Machine-learning estimates, not calculations

β-Ta₂N (101̄0) deposited on rhombohedral KLuS₂ (101̄4) was studied in ML-predicted r2SCAN+rVV10 (remark: this method failed a lab check: work of separation), where its work per unit area to separate the interface into two free surfaces equals 1.2 J/m2. Within ML-predicted r2SCAN+rVV10, the litharge-structured SnO (001)–Ba (110) interface (remark: this method failed a lab check: a work of adhesion's change between two substrates) is found to have a reversible work per unit area to separate the interface into two free surfaces of 0.5 J/m2. Within ML-predicted r2SCAN+rVV10, hexagonal MnAs (101̄0) deposited on rock-salt TbAs (100) is found to have a work per unit area to separate the interface into two free surfaces of 1.2 J/m2. the scheelite-structured CaMoO₄ (112)–Au (111) interface was studied in ML-predicted r2SCAN+rVV10 (remark: this method failed a lab check: a work of adhesion's change between two substrates), where its reversible work per unit area to separate the interface into two free surfaces equals 0.4 J/m2. face-centered cubic Ni (100) deposited on orthorhombic Ca₂Ge (001) was studied in ML-predicted r2SCAN+rVV10 (remark: this method failed a lab check: work of separation), where its work per unit area to separate the interface into two free surfaces equals 2.5 J/m2. Within ML-predicted r2SCAN+rVV10, bcc V (111) deposited on orthorhombic Ag₂BaSnSe₄ (010) (remark: this method failed a lab check: work of separation) is found to have a work per unit area to separate the interface into two free surfaces of 2.8 J/m2. bcc V (110) deposited on hexagonal Nd (0001) was studied in ML-predicted r2SCAN+rVV10, where its work per unit area to separate the interface into two free surfaces equals 3.1 J/m2. Within ML-predicted r2SCAN+rVV10, cubic PtSn₂ (111) deposited on rhombohedral Sr₂NI (112̄0) (remark: this method failed a lab check: work of separation) is found to have a work per unit area to separate the interface into two free surfaces of 0.9 J/m2. trigonal Pr₂O₂S (0001) deposited on monoclinic Al₂O₃ (100) was studied in ML-predicted r2SCAN+rVV10, where its work per unit area to separate the interface into two free surfaces equals 0.8 J/m2. Within ML-predicted r2SCAN+rVV10, tetragonal Ti₅Te₄ (110) deposited on half-Heusler ZrCoBi (110) (remark: this method failed a lab check: work of separation) is found to have a work per unit area to separate the interface into two free surfaces of 1.3 J/m2. orthorhombic Gd₃GaO₆ (110) deposited on trigonal BaMg₂P₂ (101̄1) was studied in ML-predicted r2SCAN+rVV10, where its work per unit area to separate the interface into two free surfaces equals 1 J/m2. L12 VRh₃ (111) deposited on hexagonal PbI₂ (0001) [4H polytype] was studied in ML-predicted r2SCAN+rVV10 (remark: this method failed a lab check: work of separation), where its work per unit area to separate the interface into two free surfaces equals 0.7 J/m2. Within ML-predicted r2SCAN+rVV10, tetragonal HfO₂ (100) deposited on orthorhombic LaYO₃ (001) is found to have a work per unit area to separate the interface into two free surfaces of 2.6 J/m2. Within ML-predicted r2SCAN+rVV10, monoclinic In₆S₇ (001) deposited on chalcopyrite AgAlTe₂ (110) is found to have a work per unit area to separate the interface into two free surfaces of 0.4 J/m2. Within ML-predicted r2SCAN+rVV10, Fm-3m ThGe(100) on I4/mmm Sr4As2O(001) (remark: this method failed a lab check: work of separation) is found to have a work per unit area to separate the interface into two free surfaces of 0.7 J/m2. R-3m Ti5Al2C3(0001) on P-3m1 PtTe2(0001) was studied in ML-predicted r2SCAN+rVV10, where its work per unit area to separate the interface into two free surfaces equals 2.5 J/m2. cubic Fe₃O₄ (111) deposited on cubic Tl₂PtCl₆ (111) was studied in ML-predicted r2SCAN+rVV10 (remark: this method failed a lab check: work of separation), where its work per unit area to separate the interface into two free surfaces equals 1.2 J/m2. Within ML-predicted r2SCAN+rVV10, bcc V (100) deposited on L12 ThRh₃ (111) is found to have a work per unit area to separate the interface into two free surfaces of 4.3 J/m2. α-Ga (111) deposited on orthorhombic Rb₂P₃ (111) was studied in ML-predicted r2SCAN+rVV10 (remark: this method failed a lab check: work of separation), where its work per unit area to separate the interface into two free surfaces equals 0.8 J/m2. NaCl-type ThSe (100) deposited on cubic Na₂Se (111) was studied in ML-predicted r2SCAN+rVV10 (remark: this method failed a lab check: work of separation), where its work per unit area to separate the interface into two free surfaces equals 0.3 J/m2. hexagonal LaZn₅ (0001) deposited on TiO₂ (101) (P4₂/mnm) was studied in ML-predicted r2SCAN+rVV10 (remark: this method failed a lab check: work of separation), where its work per unit area to separate the interface into two free surfaces equals 1.6 J/m2. Within ML-predicted r2SCAN+rVV10, AlB2-type YbSi₂ (112̄0) deposited on trigonal Sc₂C (011̄1) is found to have a work per unit area to separate the interface into two free surfaces of 1.9 J/m2. Within ML-predicted r2SCAN+rVV10, monoclinic CuAl (001) deposited on rock-salt NiO (100) (remark: this method failed a lab check: work of separation) is found to have a work per unit area to separate the interface into two free surfaces of 1.8 J/m2. β′-NbRu (101) deposited on NaCl-type TbTe (100) was studied in ML-predicted r2SCAN+rVV10, where its work per unit area to separate the interface into two free surfaces equals 2.1 J/m2. Within ML-predicted r2SCAN+rVV10, Ta(110) on ZnF2(110) (rutile structure) (remark: this method failed a lab check: a work of adhesion's change between two substrates) is found to have a reversible work per unit area to separate the interface into two free surfaces of 1.4 J/m2. Within ML-predicted r2SCAN+rVV10, cubic HfW₂ (100) deposited on cubic ZnS (100) (remark: this method failed a lab check: work of separation) is found to have a work per unit area to separate the interface into two free surfaces of 3.6 J/m2. cubic SrTl (110) deposited on D03 Fe₃Al (110) was studied in ML-predicted r2SCAN+rVV10, where its work per unit area to separate the interface into two free surfaces equals 2.2 J/m2. Within ML-predicted r2SCAN+rVV10, CdSb-type ZnAs (001) deposited on cubic PbS (100) is found to have a work per unit area to separate the interface into two free surfaces of 0.5 J/m2. hexagonal Dy (0001) deposited on L12 Ni₃Si (110) was studied in ML-predicted r2SCAN+rVV10, where its work per unit area to separate the interface into two free surfaces equals 4.2 J/m2. Within ML-predicted r2SCAN+rVV10, P6/mmm TiB2(10-12) on Fm-3m BaO(100) (remark: this method failed a lab check: work of separation) is found to have a work per unit area to separate the interface into two free surfaces of 1.7 J/m2. Within ML-predicted r2SCAN+rVV10, Cmc21 MoP2(010) on Cmcm ScGe(001) is found to have a work per unit area to separate the interface into two free surfaces of 1.7 J/m2. tetragonal Ti₂N (111) deposited on hexagonal InGaO₃ (101̄2) was studied in ML-predicted r2SCAN+rVV10 (remark: this method failed a lab check: work of separation), where its work per unit area to separate the interface into two free surfaces equals 4.1 J/m2.